Surrogate-model predictions

[ML-predicted hybrid DFT (HSE06)] 2H-WS2, complex formed by substitutional Be on the W site and substitutional Re on the W site (remark: shallow levels aren't counted): trap level Et − Ev (-1/-2) = 0.95 eV
[ML-predicted hybrid DFT (HSE06)] bixbyite Y2O3 [Ia-3, #206], interstitial Cl (Cl_{i}) diffusion, q = -1: migration barrier = 1.56 eV
[ML-hybrid DFT (HSE06)] GaAs, complex formed by substitutional W on the Ga site and a Ga vacancy defect: association energy (EF = Ev + Eg/2, > 0 is attractive) = 1.53 eV
[ML-predicted hybrid DFT (HSE06)] 4H-SiC [P6_3mc, #186], complex formed by substitutional P on the C site and a Si vacancy defect: association energy (neutral defects, > 0 is attractive) = 4.29 eV
[ML-hybrid DFT (HSE06)] molybdenite (MoS2) [P6_3/mmc, #194], complex formed by substitutional Ca on the Mo site and the H interstitial: association energy (neutral defects, > 0 is attractive) = 1.88 eV
[ML-hybrid DFT (HSE06)] monoclinic ZrO2, complex formed by substitutional B on the Zr site and substitutional Ba on the Zr site: association energy ((B_{Zr}–Ba_{Zr})⁻³ from B_{Zr}⁻¹ + Ba_{Zr}⁻², > 0 is attractive) = 0.89 eV
[ML-predicted hybrid DFT (HSE06)] GaN, complex formed by substitutional Si on the N site and substitutional Zn on the Ga site (remark: shallow levels aren't counted): trap level Et − Ev (+4/+2) = 0.92 eV
[ML-predicted hybrid DFT (HSE06)] ZrHfO4 [Pc, #7], complex formed by substitutional Mn on the Zr site and the Co interstitial, ordered alloy structure (remark: shallow levels aren't counted): trap level Et − Ev (+1/0) = 2.45 eV
[surrogate hybrid DFT (HSE06)] 2H-WSe2 [P6_3/mmc, #194], complex formed by substitutional La on the W site and substitutional Nb on the W site (remark: shallow levels aren't counted): trap level Et − Ev (0/-1) = 0.54 eV
[surrogate hybrid DFT (HSE06)] monoclinic HfO2, complex formed by substitutional La on the Hf site and substitutional Ni on the Hf site: association energy ((La_{Hf}–Ni_{Hf})⁰ from La_{Hf}⁰ + Ni_{Hf}⁰, > 0 is attractive) = 1.28 eV
[ML-estimated DFT (r2SCAN)] rhombohedral AlLaO3 [R-3c, #167], interstitial H (H_{i}) diffusion, q = +1: migration barrier = 0.51 eV
[ML-predicted hybrid DFT (HSE06)] low quartz (SiO2), complex formed by the C interstitial and the F interstitial (remark: shallow levels aren't counted): trap level Et − Ev (+1/0) = 3.56 eV
[ML-estimated hybrid DFT (HSE06)] h-BN [P63/mmc], F on N's site next to S on N's site: association energy ((F_{N}–S_{N})⁺² from F_{N}⁺¹ + S_{N}⁺¹, > 0 is attractive) = -0.6 eV
[estimated hybrid DFT (HSE06)] AlN, complex formed by substitutional Sn on the Al site and an Al vacancy defect: association energy ((Sn_{Al}–Vac_{Al})⁺¹ from Sn_{Al}⁺¹ + Vac_{Al}⁰, > 0 is attractive) = 0.37 eV
[ML-DFT (r2SCAN)] MgO [Fm-3m], Cl migration by the interstitial mechanism, rock-salt, charge -1: migration barrier = 1.44 eV
[ML-estimated hybrid DFT (HSE06)] Ge, complex formed by a substitutional Bi atom and the Co interstitial (remark: shallow levels aren't counted): trap level Et − Ev (+2/0) = 0.63 eV
[ML-predicted hybrid DFT (HSE06)] ZnTe, interstitial In (In_{i}) diffusion, q = +1: migration barrier = 1.04 eV
[ML-estimated hybrid DFT (HSE06)] beta-Si3N4, complex formed by substitutional Fe on the Si site and substitutional Y on the Si site: association energy (neutral defects, > 0 is attractive) = 0.72 eV
[ML-estimated hybrid DFT (HSE06)] HfSiO4 [I41/amd], Al on Si's site next to a vacancy of Hf: association energy ((Al_{Si}–Vac_{Hf})⁺¹ from Al_{Si}⁻¹ + Vac_{Hf}⁺², > 0 is attractive) = 1.09 eV
[ML-hybrid DFT (HSE06)] rutile TiO2, complex formed by substitutional F on the O site and substitutional Zr on the Ti site: association energy ((F_{O}–Zr_{Ti})⁰ from F_{O}⁰ + Zr_{Ti}⁰, > 0 is attractive) = -0.08 eV
[estimated hybrid DFT (HSE06)] wurtzite ZnO [P63mc], Sc on Zn's site next to interstitial Mn: association energy ((Sc_{Zn}–Mn_{i})⁰ from Sc_{Zn}⁺¹ + Mn_{i}⁰ + e⁻, > 0 is attractive) = 0.21 eV
[surrogate hybrid DFT (HSE06)] α-Al2O3 [R-3c], P on Al's site next to interstitial Cu: association energy ((P_{Al}–Cu_{i})⁺³ from P_{Al}⁺² + Cu_{i}⁺¹, > 0 is attractive) = -0.34 eV
[surrogate hybrid DFT (HSE06)] zircon (ZrSiO4), complex formed by substitutional Ba on the Si site and substitutional Zn on the Si site (remark: shallow levels aren't counted): trap level Et − Ev (-2/-3) = 2.91 eV
[surrogate hybrid DFT (HSE06)] InP, complex formed by substitutional K on the In site and substitutional Re on the In site (remark: shallow levels aren't counted): trap level Et − Ev (+1/0) = 0.13 eV